## Nb₃AsSe₃ (P6₃/m, no. 176), neutral Se monovacancy, Se-rich conditions
ML-r2SCAN meta-GGA results
defect formation enthalpy ΔH_f: 3.5 eV

## orthorhombic yttrium orthoferrite (110) on a trigonal hafnium diselenide (0001) substrate
ML-r2SCAN+rVV10 with HSE06 band edges results
VBO (YFeO₃ relative to HfSe₂): -0.7 eV

## Ra₃HfO₅(1 0 1) (I4/mcm, no. 140)
ML-r2SCAN meta-GGA results
specific surface energy: 0.6 J/m^2

## film of orthorhombic Cs₂Se₃(010) on orthorhombic perovskite yttrium scandate (001), fit 2
ML-r2SCAN+rVV10 results
remark: this method failed a lab check
ideal work of separation (W_sep): 0.5 J/m^2

## Zr₀.₄₁Ta₀.₃₉La₀.₂O₂.₀₉₅ glass
ML-r2SCAN with HSE06's shift results
remark: a learned potential made the glass; this method failed a lab check
predicted optical band gap (Tauc): 4.9 eV

## Na₂Ag₂ThS₄ (C2/m, no. 12)
ML-r2SCAN+rVV10 results
electron effective mass m*: 0.7 mₑ

## Be₃Hf₂O₇ (P-42₁m, no. 113)
ML-HSE06 hybrid DFT results
enthalpy of formation: -3.1 eV per atom

## Ge₅₂Se₂₈Te₂₀ glass
ML-r2SCAN+D3 results
remark: a learned potential made the glass
predicted energy gap excluding band tails: 1.2 eV

## Hf2Au on CdZnTe2(001)
ML-r2SCAN with HSE06 band edges results
remark: this method failed a lab check
Schottky barrier height for electrons: 0.6 eV

## Ca₂PbS₃ (Cmcm, no. 63), Pb-on-Ca antisite
ML-HSE06 hybrid DFT results
remark: further charges may be stable
transition level ε(0/-1) measured from the VBM: 1.8 eV

## C₇H₇CoNO₆ (C2/c, no. 15), Cl substitutional on O
ML-HSE06 hybrid DFT results
remark: further charges may be stable
transition level ε(+1/0) measured from the VBM: 2.0 eV

## Sn₀.₄₂B₀.₃In₀.₂₈O₁.₇₁ glass
ML-r2SCAN+rVV10 results
remark: a learned potential made the glass
density: 5.7 g/cm^3